Estimates, from a fitted model

For each compound: ML-estimated low-frequency dielectric constant; ML-estimated Debye θ [kelvin]; ML-estimated energy of formation [eV/atom]; ML-estimated heat conductivity [W/(m K)]
RbAs(VO4)2, 11.1, 345, -2.1, 2.0
NiRuMoO6, 13.9, 424, -1.5, 4.0
Na2NiS2O8, 6.3, 459, -1.8, 2.9
Y5Ta9MnCoO33, 24.8, 437, -3.2, 2.3
Sm4N2O3, 24.4, 343, -2.9, 2.5
K0.2Rb0.8SiB3O7, 5.4, 549, -2.8, 3.0
HReS4, 6.9, 192, -0.29, 4.2
Ca7La3Y3Ti2O20, 27.6, 475, -3.6, 1.5
NdNbMoO6, 29.5, 429, -2.9, 2.6
Bi6Te3O16, 33.7, 262, -1.2, 1.3
TmTiTaO6, 26.2, 460, -3.4, 2.3
Sr5GeSBi4O16, 20.2, 291, -2.2, 1.0
CoC6BrN3O2 (Pca21), 3.36, 212, 0.00, 3.3
Ca3Br3N, 9.4, 274, -2.0, 1.9
LaAs0.9P0.1, 32.8, 270, -1.7, 2.2
Na1.8Ag0.2MoO4, 7.3, 344, -2.0, 1.6